Estimates, from a fitted model

ML-estimated room-temperature thermal conductivity [W m⁻¹ K⁻¹]
silver scandium selenide AgScSe2, 1.1
Y2Ag3SbTe6, 0.51
CdSnSb1.5P0.5, 1.8
B11H2NF11, 1.9
yttrium osmium phosphide Y2Os25P12, 9
cadmium beryllium telluride Cd0.86Be0.14Te, 1.7
FeS1.9997As0.0003, 13
B2SiO4(CN2), 9
EuSbSe2O, 1.2
SbAs3O9, 3.8
Mo0.05Nb0.95S2, 6.9
barium zinc selenide Ba0.95Zn0.05Se, 2.5
Zn2.4Mg1.6Nb2O9, 2.5
barium zinc phosphide Ba2ZnP2, 1.3
Fe2CuSe4, 2.8
Ag3GeP7 [P21/m, #11], 1.5